Properties predicted by machine learning for known or invented materials (not first-principles results).

[ML-r2SCAN, against HSE06's band edges] calcium zinc oxysulfide [P6₃mc, #186], point defect Cu(Zn): energy separation between the deepest defect level and the nearest band edge = 1.6 eV
[ML-r2SCAN+U shifted to the HSE06 gap] TiSn(CaO₃)₂ [R3̄, #148]: RI at 589 nm (polarization ⊥ c) = 2.1
[ML-HSE06] Cs₂Th₂S₅ [Cmce, #64]: estimated direct gap E_g^dir = 2.0 eV
[ML-r2SCAN] Y₂MoN₄ [P2₁/m, #11]: estimated direct band gap deformation potential ∂E_g,dir/∂ln V = 0.7 eV
[ML-r2SCAN] TiLu₂VC₂ [P6₃/mmc, #194]: longitudinal wave speed c_L = 5.1 km/s
[ML-r2SCAN] MgIrIn [P4₂/mmc, #131], point defect v(Mg) (q = 0), Mg-rich: net magnetic moment change Δμ = 0.0 μ_B
[ML-r2SCAN] ZnAlF₆ [R3̄, #148]: interband contribution to ε_2 at 2 eV = 0.7
[ML-r2SCAN] Rb₂PbF₄ [Cmcm, #63]: m_h* along c = 0.9 m0
[ML-r2SCAN] Ti₅GeGa [P4/mmm, #123]: crystal density = 5.4 g/cc
[ML-r2SCAN] La₂Ag₂Si₃O₁₀ [I4/mmm, #139]: intensity of the strongest IR band = 3027 km/mol
[ML-r2SCAN] MgZrSn [Pnma, #62]: net magnetic moment μ = 0.00 μ_B/atom
[ML-r2SCAN] Zr6NbIn5 [Cmmm]: density of states at the Fermi level = 0.67 per eV per atom
[ML-r2SCAN] Nb3Ir2AuAl3 [P-62m]: small-sphere absorption in water over the 400–700 nm range = 11 μm²/μm³
[ML-r2SCAN+rVV10 shifted to the HSE06 gap] KMg₂Sc₄Tl₃Se₁₀ [Cmmm, #65]: n(589 nm) = 3.1
[ML-r2SCAN] Sr₂NbW₈ [C2/m, #12]: crystal density = 13 g/cc
[ML-r2SCAN] Ga₄SeTe₄ [C2/m, #12]: universal elastic anisotropy (A_U) = 1.3